Estimated by a model fitted to DFT

formula & functional & ideal work of separation (W$_{sep}$) [J m⁻²] \\
\hline
cubic SiC$_{2}$N$_{4}$(110) deposited on cubic PbTe(110) & ML-estimated r²SCAN+rVV10 & 0.37 \\